Machine-learning estimates, not calculations

crystal & theory & remark & work of separation (WoS) [J/m^2] \\
\hline
cubic Ca$_2$Nb$_2$O$_7$(110) covered by orthorhombic Pd$_3$S(001) & ML-r2SCAN+rVV10 & this method failed a lab check: work of separation & 0.64 \\
Pm-3m HfRu(100) on I-42m Cu2CdSiTe4(001) & ML-r2SCAN+rVV10 & this method failed a lab check: work of separation & 2.48 \\
F-43m GaP(111)A on Fm-3m ThO2(111) & ML-r2SCAN+rVV10 & - & 1.27 \\
P-3m1 SrMg2Bi2(0001) on Fd-3m C(111) & ML-r2SCAN+rVV10 & - & 1.73 \\
hexagonal Dy(0001) covered by cubic Ac(111) & ML-r2SCAN+rVV10 & - & 1.66 \\
Pm-3m Ti3InN(110) on P4mm BaTiO3(110) & ML-r2SCAN+rVV10 & this method failed a lab check: work of separation & 3.05 \\
P-421m BaS3(101) on I4/mmm Th2N2Te(101) & ML-r2SCAN+rVV10 & - & 0.78 \\
F-43m InAs(100) on Pnma BaH2(001) & ML-r2SCAN+rVV10 & - & 0.89 \\
orthorhombic Cu$_2$SnTe$_3$(101) covered by cubic K(100) & ML-r2SCAN+rVV10 & - & 0.94 \\
orthorhombic InPO$_4$(010) covered by rhombohedral CaMgC$_2$O$_6$(10$\bar{1}$4) & ML-r2SCAN+rVV10 & - & 0.69 \\
orthorhombic Ca$_3$GeO(121) covered by orthorhombic KO(010) & ML-r2SCAN+rVV10 & - & 0.73 \\
cubic SrTe(100) covered by orthorhombic YF$_3$(010) & ML-r2SCAN+rVV10 & - & 0.5 \\
orthorhombic SrCO$_3$(101) covered by cubic CaO(100) & ML-r2SCAN+rVV10 & - & 0.59 \\
cubic YbIn(111) covered by cubic Ta(110) & ML-r2SCAN+rVV10 & - & 2.67 \\
rhombohedral BaSiF$_6$(10$\bar{1}$0) covered by tetragonal Ca$_4$As$_2$O(001) & ML-r2SCAN+rVV10 & - & 0.34 \\
trigonal Ag$_2$F(10$\bar{1}$0) covered by tetragonal Ta$_2$Ni(101) & ML-r2SCAN+rVV10 & - & 3.33 \\